Estimated by a model fitted to DFT

[estimated r²SCAN] 4H-carborundum, migration of the Ta_C–v_C pair, charge state -2: migration barrier = 4.14 eV